Estimates, from a fitted model

Columns: ML-estimated E_g [eV]; ML-estimated melting point [K]
Zr<sub>0.92</sub>Sr<sub>0.08</sub>O<sub>2</sub> (P4<sub>2</sub>/nmc) 5.55 2436
ReCl<sub>3.4</sub>F<sub>0.6</sub> 1.42 563
Ba0.1Ca0.9O 6.22 2633
Cs<sub>3</sub>Bi<sub>0.6</sub>Sb<sub>1.4</sub>Cl<sub>9</sub> 2.81 888
CsCdAsO<sub>0.25</sub>Se<sub>2.75</sub> 2.00 847
TbMnF<sub>5</sub> 6.54 1278
ZnCu2Sn0.04Ge0.96S4 2.09 1303
Na<sub>4</sub>Hf<sub>3</sub>S<sub>14</sub> 2.45 1046
Al0.3In0.7N 2.01 1862
Al<sub>2</sub>NiSe<sub>4</sub> 1.32 1395
CsPbI<sub>0.24</sub>F<sub>2.76</sub> 3.83 841
Cu<sub>0.68</sub>Ag<sub>0.3</sub>In<sub>0.5</sub>Al<sub>0.5</sub>Te<sub>2</sub> 1.40 1088
La0.9Y2.1GaCuSe7 1.70 1415
Mg<sub>0.97</sub>Ga<sub>1.98</sub>S<sub>0.5</sub>O<sub>3.5</sub> 4.53 1863
ZnSb<sub>0.8</sub>Bi<sub>0.2</sub> 0.46 794
Si0.046Ge0.6426Sb0.3024Sn0.009 0.53 687